Within ML-r2SCAN meta-GGA, CdRu₆O₁₂ (P4/n, tetragonal) is found to have a P-wave velocity VP of 6.1 km s⁻¹.
Within ML-r2SCAN meta-GGA, Ti2SbSe4 (Fd-3m) is found to have a P-wave velocity VP of 4.0 km s⁻¹.
Within ML-r2SCAN meta-GGA, AlGe₄Pd₅Rh₃ (P1, triclinic) is found to have a P-wave velocity VP of 4.9 km s⁻¹.
Within ML-r2SCAN meta-GGA, NdW₂ (P6₃/mmc, hexagonal) is found to have a P-wave velocity VP of 3.9 km s⁻¹.